ML-r2SCAN shifted to the HSE06 gap predicts that BeS2Zn (I-42d) has a predicted absorption edge offset above Eg of 0.652 eV. ML-r2SCAN shifted to the HSE06 gap predicts that Nb2O18Sr6U (Immm) has a predicted absorption edge offset above Eg of 0.248 eV. ML-r2SCAN+rVV10 shifted to the HSE06 gap gives Cs2ZnBr2F2 (P21) a predicted absorption edge offset above Eg of 0.101 eV. ML-r2SCAN+U+rVV10 shifted to the HSE06 gap predicts that NH4V(NH3)O(PO4) (P21) has a predicted absorption edge offset above Eg of 0.220 eV. ML-r2SCAN+rVV10 shifted to the HSE06 gap gives Cs2F15LaNb6O3 (P-31c) a predicted absorption edge offset above Eg of 0.019 eV. ML-r2SCAN+rVV10 shifted to the HSE06 gap gives K4N4Sn3Zn (Pbcn) a predicted absorption edge offset above Eg of 0.136 eV. ML-r2SCAN+rVV10 shifted to the HSE06 gap predicts that K3Bi3SnS8 (P2/c) has a predicted absorption edge offset above Eg of 0.534 eV. ML-r2SCAN shifted to the HSE06 gap predicts that BaIrF6 (Cmme) has a predicted absorption edge offset above Eg of 0.101 eV. ML-r2SCAN shifted to the HSE06 gap gives Ba8Ge4Au3C3N15 (P21/c) a predicted absorption edge offset above Eg of 0.250 eV. ML-r2SCAN shifted to the HSE06 gap predicts that MoNi2O4 (Fddd) has a predicted absorption edge offset above Eg of 0.174 eV. ML-r2SCAN+rVV10 shifted to the HSE06 gap predicts that YMnInSe3 (P2/c) has a predicted absorption edge offset above Eg of 0.368 eV. ML-r2SCAN shifted to the HSE06 gap predicts that Fr2NaAlH6 (Fm-3m) has a predicted absorption edge offset above Eg of 1.039 eV.